Machine-learning estimates, not calculations

We ran ML-r²SCAN+rVV10 on a film of HoS(100) on Bi(0001) and found that its ideal work of separation (W_sep) is 0.81 J/m². When a film of ZrW2(100) on Ga2AsP(112) [zincblende (110)] is calculated with ML-r²SCAN+rVV10 (remark: this method failed a lab check: work of separation), the ideal work of separation (W_sep) is 3.44 J/m². When a film of Ru4Si3(001) on ZrIr3(100) is calculated with ML-r²SCAN+rVV10, the ideal work of separation (W_sep) is 4.67 J/m². We ran ML-r²SCAN+rVV10 on a film of ZrTe3(001) on Ge(100) (remark: this method failed a lab check: work of separation) and found that its ideal work of separation (W_sep) is 0.7 J/m². When a film of Cu(111) on VTc(100) is calculated with ML-r²SCAN+rVV10, the ideal work of separation (W_sep) is 3.68 J/m². We ran ML-r²SCAN+rVV10 on a film of NbB(010) on hexagonal La(0001) and found that its ideal work of separation (W_sep) is 3.07 J/m². When a film of TiAl3(112) on CaCO3(10-14) is calculated with ML-r²SCAN+rVV10 (remark: this method failed a lab check: work of separation), the ideal work of separation (W_sep) is 0.71 J/m². When Im-3m Nb(111) on I41/amd YSi2(001) is calculated with ML-r²SCAN+rVV10, the ideal work of separation (W_sep) is 4.09 J/m². When CuPd(110) on Ta-ended TaN(0001) (ε-TaN structure) is calculated with ML-r²SCAN+rVV10 (remark: this method has passed no lab check, and failed one on pairs that react), the separation work is 5.16 J/m². When a film of Al(111) on ZrN(001) is calculated with ML-r²SCAN+rVV10 (remark: this method has passed no lab check, and failed one on pairs that react), the separation work is 1.82 J/m². When a film of CuInTe2(001) on AlP(100) is calculated with ML-r²SCAN+rVV10, the ideal work of separation (W_sep) is 1.72 J/m². When C2/m Nb6C5(11-1) on Pm-3m YAg(110) is calculated with ML-r²SCAN+rVV10, the ideal work of separation (W_sep) is 3.47 J/m². When a film of SrAgP(0001) on BaF2(111) is calculated with ML-r²SCAN+rVV10, the ideal work of separation (W_sep) is 0.69 J/m². When a film of YbIn(111) on NbPd3(001) is calculated with ML-r²SCAN+rVV10, the ideal work of separation (W_sep) is 2.96 J/m². We ran ML-r²SCAN+rVV10 on a film of Co2MnSi(111) on ZrSiO4(100) (remark: this method failed a lab check: work of separation) and found that its ideal work of separation (W_sep) is 1.35 J/m². We ran ML-r²SCAN+rVV10 on a film of CrB(010) on BaSrTi2O6(110) [perovskite (100)] (remark: this method failed a lab check: work of separation) and found that its ideal work of separation (W_sep) is 4.56 J/m².